Properties predicted by machine learning:

We ran ML-r2SCAN shifted to the HSE06 gap on AlRhF6 in #148 and found that its refractive-index anisotropy at 589 nm is 0.0128. When CdSnH35C31O6F in P3 is calculated with ML-r2SCAN+rVV10 shifted to the HSE06 gap, the refractive-index anisotropy at 589 nm is 0.060. We ran ML-r2SCAN+rVV10 shifted to the HSE06 gap on H15C14SNO7 in P-1 and found that its refractive-index anisotropy at 589 nm is 0.50. We ran ML-r2SCAN+rVV10 shifted to the HSE06 gap on SrHgTeH6C6Br3 in #2 and found that its refractive-index anisotropy at 589 nm is 0.32. When Ba2Sb2O2Se3 in C2/m is calculated with ML-r2SCAN+rVV10 shifted to the HSE06 gap, the refractive-index anisotropy at 589 nm is 2.43. When C16H14K2N6O5 in #5 is calculated with ML-r2SCAN+rVV10 shifted to the HSE06 gap, the refractive-index anisotropy at 589 nm is 0.31. We ran ML-r2SCAN shifted to the HSE06 gap on YGa2AlO6 in C2/c and found that its refractive-index anisotropy at 589 nm is 0.048. We ran ML-r2SCAN+rVV10 shifted to the HSE06 gap on ScBiTe3 in #162 and found that its refractive-index anisotropy at 589 nm is 0.57. When Ba(NH3)2Se2 in #2 is calculated with ML-r2SCAN+rVV10 shifted to the HSE06 gap, the refractive-index anisotropy at 589 nm is 0.44. We ran ML-r2SCAN shifted to the HSE06 gap on Cu2C5NH4SBr in #7 and found that its refractive-index anisotropy at 589 nm is 0.37. When Na2TlInCl6 in #146 is calculated with ML-r2SCAN+rVV10 shifted to the HSE06 gap, the refractive-index anisotropy at 589 nm is 0.0087. When SrV9C2O16 in #4 is calculated with ML-r2SCAN shifted to the HSE06 gap, the refractive-index anisotropy at 589 nm is 0.77. We ran ML-r2SCAN shifted to the HSE06 gap on NaTaN2 in #227 and found that its refractive-index anisotropy at 589 nm is 0.029. When InSeS in #14 is calculated with ML-r2SCAN+rVV10 shifted to the HSE06 gap, the refractive-index anisotropy at 589 nm is 0.43. When LiInTeSe in #24 is calculated with ML-r2SCAN+rVV10 shifted to the HSE06 gap, the refractive-index anisotropy at 589 nm is 0.036. We ran ML-r2SCAN shifted to the HSE06 gap on barium chlorofluoride in #62 and found that its refractive-index anisotropy at 589 nm is 0.0142. When La3TmSe6 in #36 is calculated with ML-r2SCAN+rVV10 shifted to the HSE06 gap, the refractive-index anisotropy at 589 nm is 0.078. We ran ML-r2SCAN+rVV10 shifted to the HSE06 gap on Sr4MgCl10 in #5 and found that its refractive-index anisotropy at 589 nm is 0.0123. We ran ML-r2SCAN shifted to the HSE06 gap+SOC on KRb3YTl11Br18 in #146 and found that its refractive-index anisotropy at 589 nm is 0.0191. We ran ML-r2SCAN shifted to the HSE06 gap on ScTaCo2Bi2 in #31 and found that its refractive-index anisotropy at 589 nm is 0.30. When Ca2CrTaO6 in #2 is calculated with ML-r2SCAN+U shifted to the HSE06 gap, the refractive-index anisotropy at 589 nm is 0.0169. We ran ML-r2SCAN shifted to the HSE06 gap on CsLiSe in #2 and found that its refractive-index anisotropy at 589 nm is 0.042. When CaAgInF6 in #102 is calculated with ML-r2SCAN shifted to the HSE06 gap, the refractive-index anisotropy at 589 nm is 0.0184. When Sr2CdMoO6 in P21/c is calculated with ML-r2SCAN shifted to the HSE06 gap, the refractive-index anisotropy at 589 nm is 0.0128. When Ga25VO40 in #5 is calculated with ML-r2SCAN shifted to the HSE06 gap, the refractive-index anisotropy at 589 nm is 0.0189. When La11Bi5O28 in #12 is calculated with ML-r2SCAN shifted to the HSE06 gap, the refractive-index anisotropy at 589 nm is 0.113. We ran ML-r2SCAN shifted to the HSE06 gap on Cu4PdSi2O7 in P-3c1 and found that its refractive-index anisotropy at 589 nm is 0.39. We ran ML-r2SCAN+rVV10 shifted to the HSE06 gap on KHBrCl in #6 and found that its refractive-index anisotropy at 589 nm is 0.156. We ran ML-r2SCAN+rVV10 shifted to the HSE06 gap on Ca2GeSe2S2 in #2 and found that its refractive-index anisotropy at 589 nm is 0.125. When MgTeO4 in Cmcm is calculated with ML-r2SCAN shifted to the HSE06 gap, the refractive-index anisotropy at 589 nm is 0.078. When Ra2LaCu2SbO8 in #160 is calculated with ML-r2SCAN shifted to the HSE06 gap, the refractive-index anisotropy at 589 nm is 0.206. When TiAl3VIn4O15 in #36 is calculated with ML-r2SCAN shifted to the HSE06 gap, the refractive-index anisotropy at 589 nm is 0.076.